Task: estimate the ML-r²SCAN+rVV10 result for ordered VBi$_{14}$Te$_{1.5}$Se$_{10.5}$ (C2/m).
Answer: bare plasma frequency ω$_{pl}$ 0.7 eV

Task: estimate the ML-G0W0 with spin-orbit coupling result for Th$_{2}$RbAs$_{2}$P (P3m1).
Answer: predicted band gap 1.3 eV

Task: estimate the ML-r²SCAN result for Y2NbRuAl2 (P-4m2).
Answer: bare plasma frequency ω$_{pl}$ 3.0 eV

Q: What does ML-HSE give for Zr3Ga2Se (P4/mbm)?
A: The predicted band gap is 0.0 eV.

Task: estimate the ML-r²SCAN+rVV10 with HSE06 band edges result for a substitutional magnesium impurity at the aluminum site (Mg$_{Al}$) in AlAgTeSe (I2$_{1}$2$_{1}$2$_{1}$) (remark: further charges may be stable).
Answer: (0/-) level relative to the valence band maximum 0.1 eV

Q: What does ML-r²SCAN give for V and P on each other's sites in VO(PO4) (C2/c) (charge: 0)?
A: The ΔE for site exchange of a nearby atom pair is 1.3 eV.

Task: estimate the ML-r²SCAN with HSE06 band edges result for VNi3 on N-terminated diamond(110) (remark: this method failed a lab check).
Answer: n-SBH 2.6 eV

Q: What does ML-r²SCAN+rVV10 give for amorphous (HfO$_{2}$)$_{0.775}$(Al$_{2}$O$_{3}$)$_{0.124}$(ZrO$_{2}$)$_{0.056}$(TiO$_{2}$)$_{0.045}$ (remark: a learned potential made the glass)?
A: The formation energy is -3.6 eV/atom.